Estimated by a model fitted to DFT

ML-HSE06 run on 3C-SiC, interstitially diffusing As in the -1 charge state finished: kinetic barrier to long-range diffusion = 1.95 eV
ML-estimated r2SCAN run on ZrO2 [P21/c], Re interstitial carrying total charge +2, monoclinic finished: hopping barrier for long-range diffusion = 3.1 eV